Cu2Mo4N3 (space group P-6m2), neutral Cu vacancy, Cu-rich by ML-DFT-r2SCAN -> formation enthalpy 0.4 eV
Sr2Ag14BiP5 (space group P4/mmm) by ML-DFT-r2SCAN -> bulk modulus B_0 78 GPa
phosphorus (space group Cmce), isolated Si solute atom by ML-r²SCAN+rVV10 -> heat of solution with respect to the pure elemental solute 0.7 eV
amorphous Tm0.9Y0.1O1.5 deposited on 4H-SiC by ML-r²SCAN with hybrid band edges (remark: a learned potential made the glass; this method failed a lab check; 4f levels left out) -> conduction-band offset ΔE_c (Tm0.9Y0.1O1.5 minus 4H-SiC) -0.1 eV